Approximate values from a learned model for possibly hypothetical materials:

ML-r2SCAN+rVV10 predicts that a Ta(110) contact to single-layer BiOI has a unrelaxed work of separation of 0.82 J/m².
ML-r2SCAN+rVV10 gives a Sn(101) contact to single-layer SnO a unrelaxed work of separation of 0.34 J/m².